Machine-learning estimates, not calculations

Compound  Space group  Case  Method  E_bind (Nb_{Hf}^+1 + Te_{O}^+6 -> (Nb_{Hf}–Te_{O})^+7, energy released on pairing) [eV]
monoclinic HfO2  P21/c  Nb on Hf's site next to Te on O's site  surrogate HSE06 hybrid DFT  -0.94